Approximate values: calculated results with some random noise added.

For a system consisting of Li_Ga-Mg_Ga in GaN (gallium nitride), the approximate r2SCAN ε(−3/−2) − Ev is about 1.48 eV.
Approximate r2SCAN | P_Ge-V_Si in zinc-blende SiGe (an ordered alloy) | ε(−2/−1) − Ev | about 0.48 eV
Result for 1L-PbO/1L-W0.75Mo0.25Te2, approximate r2SCAN+rVV10 with HSE06 band edges level, electron barrier from Mo0.25W0.75Te2 into PbO: 1.7 eV.
The approximate r2SCAN functional places the upper limit of the migration energy for three-dimensional diffusion for interstitial Sn (Sn_i) diffusion in θ-alumina (q = 0) at 3.2 eV.
Result for H_i at the In0.25Ga0.75N/GaN(0001) heterointerface (0.95×10¹⁴ per cm²), approximate r2SCAN level, segregation energy E_seg from the In0.25Ga0.75N interior: -0.1 eV.
We report the approximate r2SCAN energy for Ga-site substitution in the seventh GaAs atomic plane with respect to the main interfacial site for Be replacing Ga or In at the interface of In0.25Ga0.75As grown on GaAs(001) (1.56×10¹⁴ per cm²) as 0.05 eV.
For a system consisting of Sc replacing Ga or In at the interface of In0.25Ga0.75N grown on GaN(0001) (2.85×10¹⁴ per cm²) (remark: a nearly equal site gives another shift), the approximate r2SCAN segregation energy E_seg from the GaN interior is about -0.12 eV.
With the approximate HSE06 functional, the binding energy (energy released on pairing) for neutral pair from neutral constituents for Sn_In-Zn_In in bixbyite indium oxide (Ia-3) works out to about 1.90 eV.
Applied to Re migration by the vacancy mechanism in Ir (Fm-3m, fcc, on Ir's site, paired with a vacancy of Ir), approximate r2SCAN gives the highest saddle-point energy for solute jumps as 3.39 eV.
Approximate HSE06 binding energy (energy released on pairing) for neutral pair from neutral constituents for Hf on In's site next to Zr on In's site in bixbyite In2O3 (Ia-3): about -0.53 eV.
Estimated Ec − ε(0/+1) for Ge on Si's site next to vanadium (V, which isn't a vacancy) on Si's site in 4H-SiC (P63mc) (approximate HSE06): 2.07 eV.
Applied to Mo in Pt at 700 K, approximate r2SCAN gives the grain-boundary segregation free energy ΔG_seg as about 0.4 eV.
